Throughout this document, values are a machine-learned model's estimates of what the named functional would produce, not calculations or measurements. Some random noise has been added.

Based on ML-estimated HSE06, the binding energy (positive if they attract) (between neutral defects) for a vacancy of O next to As on Hf's site in HfSiO4 (I41/amd) is estimated at 2.7 eV.
Using ML-estimated HSE06, we find that the pair binding energy (neutral defects, positive if bound) for interstitial B next to interstitial Li in rutile GeO2 (P42/mnm) is 0.3 eV.
The predicted binding energy of the complex (energy released on pairing) for neutral pair from neutral constituents for the S–Cl complex (S_i–Cl_O) in tetragonal hafnium orthosilicate (HfSiO4) (I4_1/amd, No. 141), using ML-estimated HSE06, is 3.6 eV.
In the case of the (Sn_Zn–N_Te) defect complex in zinc telluride (ZnTe), the E_bind (neutral pair from neutral constituents, energy released on pairing) from ML-estimated HSE06 is 2.2 eV.
Property: association energy (neutral pair from neutral constituents, positive if bound); system: a missing N atom neighboring Ru incorporated on the N sublattice in sinoite (N$_2$OSi$_2$); ML-estimated HSE06 value: 2.6 eV.
ML-estimated HSE06 E_bind for neutral pair from neutral constituents (positive if bound) for a silicon–chromium defect pair (Si_O–Cr_i) in rutile tin(IV) oxide: about 0.84 eV.
For the Eb for neutral pair from neutral constituents (isolated defects minus complex) of interstitial Pd neighboring interstitial Zr (Pd_i–Zr_i) in o-hafnium dioxide (Pca21), ML-estimated HSE06 yields 1.7 eV.
